Estimated by a model fitted to DFT

FeNi(101) (P4/mmm)/Nb3Sn(111) (Pm-3n); ML-r²SCAN+rVV10; work of interfacial separation: 3.5 J m⁻²
YSi2(001) (I41/amd)/RbHoSe2(11-20) (R-3m); ML-r²SCAN+rVV10 (remark: this method failed a lab check: work of separation); work of interfacial separation: 0.7 J m⁻²
HoTe(100) (Fm-3m)/RbAu(100) (Pm-3m); ML-r²SCAN+rVV10 (remark: this method failed a lab check: work of separation); work of interfacial separation: 0.7 J m⁻²
ZrSi2(021) (Cmcm)/Ir3Si(110) (I4/mcm); ML-r²SCAN+rVV10; work of interfacial separation: 5.3 J m⁻²
P63/mmc MnSb(10-11) on I-42d MgGeAs2(110); ML-r²SCAN+rVV10 (remark: this method failed a lab check: work of separation); work of interfacial separation: 1.2 J m⁻²
FeB(110) (Pnma)/BaTiO3(100) (P4mm); ML-r²SCAN+rVV10 (remark: this method failed a lab check: work of separation); work of interfacial separation: 1.5 J m⁻²
Co(111) (Fm-3m)/ThGe(100) (Fm-3m); ML-r²SCAN+rVV10; work of interfacial separation: 3.1 J m⁻²
Mo3B2(100) (P4/mbm)/Sn(101) (I41/amd); ML-r²SCAN+rVV10; work of interfacial separation: 3.2 J m⁻²
I4/mmm Ca4P2O(001) on Pnma PbCl2(001); ML-r²SCAN+rVV10; work of interfacial separation: 0.6 J m⁻²
CoAl(110) deposited on CoSi(110); ML-r²SCAN+rVV10 (remark: this method has passed no lab check, and failed one on pairs that react); work of separation (WoS): 3.2 J m⁻²
YB4(100) (P4/mbm)/MoSi2(101) (I4/mmm); ML-r²SCAN+rVV10; work of interfacial separation: 2.4 J m⁻²
Zn2SnO4(010) (Imma) [spinel (110)]/ZnFe2O4(110) (Fd-3m); ML-r²SCAN+rVV10; work of interfacial separation: 2.1 J m⁻²
CdSnAs2(110) (I-42d)/BaGeF6(10-10) (R-3m); ML-r²SCAN+rVV10; work of interfacial separation: 0.3 J m⁻²
HgPo(110) (Fm-3m)/TaSe3(10-1) (P21/m); ML-r²SCAN+rVV10; work of interfacial separation: 0.3 J m⁻²
TaN(10-11) (P-6m2)/LaMg2(111) (Fd-3m); ML-r²SCAN+rVV10; work of interfacial separation: 2.7 J m⁻²
Sb2Te(0001) (P-3m1)/MoSe2(0001) (P63/mmc); ML-r²SCAN+rVV10 (remark: this method failed a lab check: work of separation); work of interfacial separation: 0.3 J m⁻²
Yb(100) (Fm-3m)/Ti2AlC(0001) (P63/mmc); ML-r²SCAN+rVV10; work of interfacial separation: 2.3 J m⁻²
Pnma HfSi(001) on I4/mmm Ca4Bi2O(001); ML-r²SCAN+rVV10 (remark: this method failed a lab check: work of separation); work of interfacial separation: 1 J m⁻²
NbN(10-10) (P-6m2)/ThP(100) (Fm-3m); ML-r²SCAN+rVV10; work of interfacial separation: 1.9 J m⁻²
Ce(111) deposited on LaInO3(001); ML-r²SCAN+rVV10 (remark: this method failed a lab check: a work of adhesion's change between two substrates); work of separation (WoS): 3.3 J m⁻²
Cmc21 Sr2Nb2O7(010) on F-43m YNiBi(110); ML-r²SCAN+rVV10; work of interfacial separation: 1 J m⁻²
CoGa3(111) (P42/mnm)/Ga(001) (Cmce); ML-r²SCAN+rVV10; work of interfacial separation: 1.7 J m⁻²
Al3Sc(111) deposited on TaB(101); ML-r²SCAN+rVV10 (remark: this method has passed no lab check, and failed one on pairs that react); work of separation (WoS): 3.4 J m⁻²
WC(11-20) (P-6m2)/Ru7B3(0001) (P63mc); ML-r²SCAN+rVV10; work of interfacial separation: 5.4 J m⁻²